These calculated values have been blurred a little, so none is exact

approximate HSE06 predicts that the V_O-V_O pair in monoclinic HfO2 has a transition level above valence band (-2/-3) of 5.61 eV.